Approximate values from a learned model for materials that may not exist (not first-principles results):

| Formula | Method | Remark | Static k value |
|---|---|---|---|
| amorphous 66.3HfO2–23.2TeO2–10.5Ga2O3 (mol%) | ML-r2SCAN | a learned potential made the glass | 16.9 |
| amorphous Ge17Ga14Te69 | ML-r2SCAN | a learned potential made the glass | 24.1 |
| amorphous 76.4ZnO–18.8SnO2–4.7Ga2O3 (mol%) | ML-r2SCAN | a learned potential made the glass | 13.5 |
| amorphous C37Si45H18 (2.512 g/cc) | ML-r2SCAN | a learned potential made the glass | 10.5 |
| amorphous 46Ta2O5–29Sc2O3–25Al2O3 (mol%) | ML-r2SCAN | a learned potential made the glass | 16.4 |
| amorphous 27B2O3–27Ta2O5–25Al2O3–21P2O5 (mol%) | ML-r2SCAN | a learned potential made the glass | 7.11 |
| amorphous 91.9SiO2–4.9P2O5–3.2Nb2O5 (mol%) | ML-r2SCAN | a learned potential made the glass | 4.17 |
| amorphous 44Bi2O3–40SiO2–16Na2O (mol%) | ML-r2SCAN | a learned potential made the glass | 16.8 |
| amorphous 37.9Y2O3–62.1BaO (mol%) | ML-r2SCAN | a learned potential made the glass | 17.0 |
| amorphous Si92Sn8 oxide | ML-r2SCAN | a learned potential made the glass | 4.24 |
| amorphous 40.4Al2O3–52.9SiO2–6.6B2O3 (mol%) | ML-r2SCAN | a learned potential made the glass | 5.98 |
| amorphous Si32Ta25Zr43 | ML-r2SCAN | a learned potential made the glass | 18.3 |